Estimated by a model fitted to DFT

| compound | symmetry | system | functional | remark | result |
|---|---|---|---|---|---|
| CuAu-type In$_{0.5}$Ga$_{0.5}$As | - | I substituting for As next to B substituting for In, an ordered alloy | surrogate HSE06 | - | complex binding energy ((B$_\text{In}$-I$_\text{As}$)$^{2+}$ formed from B$_\text{In}^{0}$ + I$_\text{As}^{2+}$, > 0 is attractive) 0.08 eV |
| ordered Hf$_{0.5}$Zr$_{0.5}$O$_2$ | #7 | Sr substituting for Hf next to Ca substituting for Hf, an ordered alloy | ML-predicted HSE06 | shallow levels aren't counted | (2-/0) transition level above the valence band 1.28 eV |
| monoclinic HfO2 | P21/c | Te on O's site next to interstitial H | surrogate HSE06 | - | complex binding energy ((Te$_\text{O}$-H$_\text{i}$)$^{3+}$ formed from Te$_\text{O}^{2+}$ + H$_\text{i}^{+}$, > 0 is attractive) 0.1 eV |
| hexagonal germanium dioxide | - | H interstitial defect next to W substituting for Ge | surrogate HSE06 | - | complex binding energy ((W$_\text{Ge}$-H$_\text{i}$)$^{+}$ formed from W$_\text{Ge}^{0}$ + H$_\text{i}^{+}$, > 0 is attractive) 0.58 eV |
| 2H-tungsten diselenide | - | Ta substituting for W next to Si substituting for W | surrogate HSE06 | shallow levels aren't counted | (2-/-) double acceptor level above the valence band 0.88 eV |
| diamond (carbon) | - | Li interstitial defect next to a Cr interstitial defect | ML-HSE06 | shallow levels aren't counted | (2+/3+) triple donor level above the valence band 0.52 eV |
| wurtzite gallium nitride | - | Cu substituting for Ga next to As substituting for N | ML-HSE06 | - | complex binding energy ((As$_\text{N}$-Cu$_\text{Ga}$)$^{-}$ formed from As$_\text{N}^{0}$ + Cu$_\text{Ga}^{-}$, > 0 is attractive) 0.96 eV |
| diamond cubic silicon | #227 | Ca-vacancy complex | ML-HSE06 | - | complex binding energy (neutral pair from neutral constituents, > 0 is attractive) 3.56 eV |